Surrogate-model predictions for possibly hypothetical materials.

According to ML-r2SCAN+rVV10, a-Ti0.75Nb0.25Ox (remark: a learned potential made the glass) has a density of 4.14 g/cm3.

At the ML-r2SCAN+rVV10 level, amorphous Hf80Al18Ta2 oxide (remark: a learned potential made the glass) shows a density of 8.64 g/cm3.

At the ML-r2SCAN+rVV10 level, a-Sb0.49Ge0.26Si0.25 (remark: a learned potential made the glass) shows a density of 5.22 g/cm3.

According to ML-r2SCAN+rVV10, a-TiSiZrOx (Ti:Si:Zr = 54:24:22) (remark: a learned potential made the glass) has a density of 3.82 g/cm3.

At the ML-r2SCAN+rVV10 level, a-In0.63Ge0.23Al0.14Ox (remark: a learned potential made the glass) shows a density of 5.90 g/cm3.

At the ML-r2SCAN+rVV10 level, a-Ta0.7Mg0.25Ti0.05Ox (remark: a learned potential made the glass) shows a density of 6.94 g/cm3.

According to ML-r²SCAN, Ni0.73Ta0.25Si0.02 amorphous alloy (remark: a learned potential made the glass) has a density of 11.95 g/cm3.

At the ML-r2SCAN+rVV10 level, a-Ge0.63W0.37Ox (remark: a learned potential made the glass) shows a density of 4.44 g/cm3.

According to ML-r2SCAN+rVV10, a-Te0.48Si0.33Zn0.19 (remark: a learned potential made the glass) has a density of 4.48 g/cm3.

At the ML-r2SCAN+rVV10 level, a-Hf0.5La0.21Al0.2Ta0.09Ox (remark: a learned potential made the glass) shows a density of 7.62 g/cm3.

At the ML-r2SCAN+rVV10 level, a-Si0.58Sr0.31Mg0.11Ox (remark: a learned potential made the glass) shows a density of 3.22 g/cm3.

According to ML-r²SCAN, Mg0.46Co0.34B0.2 amorphous alloy (remark: a learned potential made the glass) has a density of 3.85 g/cm3.

According to ML-r2SCAN+rVV10, amorphous Al29S56Te15 (remark: a learned potential made the glass) has a density of 3.18 g/cm3.

At the ML-r²SCAN level, Co0.65Si0.22Zr0.13 amorphous alloy (remark: a learned potential made the glass) shows a density of 7.55 g/cm3.

According to ML-r2SCAN+rVV10, zirconium-silicon amorphous alloy (90 at.% Zr and 10 at.% Si) (remark: a learned potential made the glass) has a density of 6.34 g/cm3.

According to ML-r2SCAN+rVV10, a-Zn0.59La0.41Ox (remark: a learned potential made the glass) has a density of 5.96 g/cm3.